Formula, Symmetry, Case, Method, Remark, Result
Sc6Ni12Pd4Si7, "F-43m, No. 216", -, ML-r²SCAN, -, ΔH_f -0.76 eV atom⁻¹
"La0.5Y0.5Al0.5Sc0.5O3/Ca0.5Pb0.5SnO3 heterojunction, coherently strained to (001)-oriented SrSn0.25Ti0.75O3", -, -, an ML model of a dielectric-dependent hybrid + spin-orbit coupling, this method failed a lab check, barrier height for electrons going from La0.5Y0.5Al0.5Sc0.5O3 to Ca0.5Pb0.5SnO3 -2.33 eV
ReRuB2, P-6m2, (11-22) surface, ML-r²SCAN, -, E_vac − E_F 4.69 eV
NaTaO3/SrZrO3 on SrSnO3(001), -, -, an ML model of a dielectric-dependent hybrid + spin-orbit coupling, this method failed a lab check, barrier height for electrons going from NaTaO3 to SrZrO3 1.50 eV
"InAlAs (In content 93.75%)/In0.1875Al0.8125As0.125Sb0.875 heterojunction, coherently strained to (001)-oriented InP", -, -, ML-HSE06 + spin-orbit coupling, this method failed a lab check, barrier height for electrons going from In0.9375Al0.0625As to In0.1875Al0.8125As0.125Sb0.875 0.97 eV
MnSc2TiO6, "R3, No. 146", -, ML-r²SCAN+U, -, hole effective mass m_p* 12.6 m₀
ZnSiN2, "P21/c, No. 14", -, ML-r²SCAN, -, high-frequency dielectric constant ε_∞ (r2SCAN) 4.62
Hf3Th14Zr3O40, P2, -, ML-r²SCAN, -, m_e* 3.6 m₀
Mg2ZnMoN4, I-42m, -, ML-HSE, -, high-frequency dielectric constant 5.49
(001) HfMn4B2 surface, "Cmmm, No. 65", -, ML-r²SCAN, -, E_vac − E_F 3.66 eV
amorphous Ge19As16Te45Se20, -, -, ML-r²SCAN+D3, a learned potential made the glass, per-atom formation energy 0.02 eV atom⁻¹
NiMnHf2O6, "R3, No. 146", -, ML-r²SCAN+U, without LO-TO splitting, highest-frequency Γ mode without LO–TO splitting 683 cm^-1
Mn4Co5Ga, Ibam, (001) surface, ML-r²SCAN, -, E_vac − E_F 4.24 eV
Mn3Se2S4, "Pbca, No. 61", -, ML-r²SCAN+rVV10, -, "isotope-pure κ_ph at T = 300 K, averaged over directions (BTE, r2SCAN) 3.4 W m-1 K-1"
FrCsS2O6, "P21, No. 4", -, ML-HSE, -, high-frequency dielectric constant 2.26
Fr3PaGe3Se13, "C2, No. 5", -, ML-r²SCAN+rVV10, -, ΔH_f -0.82 eV atom⁻¹